Q: What does an ML model of a dielectric-dependent hybrid+SOC give for the KNbO3/SrSnxTi1−xO3 (x = 0.5) interface, strained to KTa0.5Sb0.5O3 (001) (remark: this method failed a lab check)?
A: The electron barrier from the first layer into the second is 1.9 eV.